Estimates, from a fitted model

Product: Ni0.14Au0.86
ML-estimated elastic stiffness c_12: 160 GPa
The ML-estimated elastic stiffness c_12 of Al0.8Fe0.632Co5.688W0.88 is 113 gigapascals (room temperature).